| crystal | space group | case | theory | remark | result |
|---|---|---|---|---|---|
| monoclinic GaAl7N8 | Cm, monoclinic | Mg_Ga center | ML-hybrid DFT (HSE06) | further charges may be stable | (−/0) level relative to the valence band maximum 0.67 eV |
| monoclinic SnAgF6 | Cm, monoclinic | (11-1) surface plane | ML-r2SCAN+U+rVV10 | - | surface formation energy 0.37 J m-2 |
| LaInO3/Ba0.5Ca0.5ZrO3 on SrTiO3(001) | - | - | an ML model of a dielectric-dependent hybrid+SOC | this method failed a lab check | band offset CBM(Ba0.5Ca0.5ZrO3) − CBM(LaInO3) -0.17 eV |
| monoclinic AlCoI6 | P21/m, monoclinic | - | ML-hybrid DFT (HSE06) | - | predicted band gap 1.18 eV |
| monoclinic Sr2Sc3FeSn3O14 | Cm, monoclinic | Bi_Sn center, at the allowed chemical potentials that minimize its formation energy | ML-r2SCAN with HSE06 band edges | further charges may be stable | defect formation energy at mid-gap 1.06 eV |
| Ia-3 Mg3P2(110) on Fm-3m GeTe(110), fit 2 | - | - | ML-r2SCAN+rVV10 | this method failed a lab check | work of separation per unit area 0.87 J m-2 |
| orthorhombic IrNiB | Ima2, orthorhombic | (110) surface plane | ML-DFT (r2SCAN) | - | surface formation energy 2.24 J m-2 |
| H2SeO3 | P212121 | - | ML-hybrid DFT (HSE06) | - | low-frequency dielectric constant 6.6 |
| cubic Rb2CdF6 | Fm-3m, cubic | - | ML-DFT (r2SCAN) | - | predicted band gap 0.64 eV |
| amorphous B84Cu16 oxide | - | - | ML-r2SCAN+rVV10 | a learned potential made the glass | formation energy -2.37 eV per atom |
| orthorhombic CsS(101)/hexagonal WS2(0001) heterointerface | - | - | ML-r2SCAN+rVV10 with HSE06 band edges | - | band offset VBM(CsS) − VBM(WS2) 0.80 eV |
| hexagonal NiGaGe | P63/mmc, hexagonal | (10-14) surface plane | ML-DFT (r2SCAN) | - | electron work function 4.57 eV |
| SrMg2Be4ZnO8 | P1 | - | ML-DFT (r2SCAN) | - | low-frequency dielectric constant 10.3 |
| rhombohedral RhF3(0001)/orthorhombic BaPdS2(110) heterointerface | - | - | ML-r2SCAN+rVV10 with HSE06 band edges | - | band offset VBM(RhF3) − VBM(BaPdS2) -1.26 eV |
| In(101) on top of Na2O(111) | - | - | ML-r2SCAN+rVV10 with HSE06 band edges | - | Schottky barrier height for electrons 1.45 eV |
| rhombohedral Y4CuZn2In | R-3m, rhombohedral | - | ML-DFT (r2SCAN) | - | bulk elastic modulus 67 GPa |
| orthorhombic HgBeSe2 | Pna21, orthorhombic | carriers: holes | ML-HSE06 with spin-orbit coupling where it matters, averaged at 300 K | - | avg. m_h* at the HSE06 level 0.73 m_0 |
| trigonal HfThTi7Pb | P-3m1, trigonal | - | ML-DFT (r2SCAN) | - | G 46.0 GPa |
| hexagonal Zr | P63/mmc, hexagonal | Se in dilute solid solution | ML-DFT (r2SCAN) | - | enthalpy of solution from the pure element -1.16 eV |
| tetragonal ScVP | P4/nmm, tetragonal | (100) surface plane | ML-r2SCAN+rVV10 | - | surface formation energy 2.34 J m-2 |
| orthorhombic Na2Zn2Be2Si3O11 | Imma, orthorhombic | - | ML-hybrid DFT (HSE06) | - | optical dielectric constant 2.61 |
| Mg2BeTe3 | Cmc21 | (110) surface, from the bulk band edges | ML-r2SCAN+rVV10 | - | ionisation energy 5.89 eV |
| Ga2Sb2C4N2H16Se7 | P-1 | - | ML-r2SCAN+rVV10 | - | hole mass 4.3 m_0 |
| Pnma Ru2Si(001) on Pna21 BeSiN2(120) | - | - | ML-r2SCAN+rVV10 with HSE06 band edges | this method failed a lab check | Schottky barrier height for electrons 3.55 eV |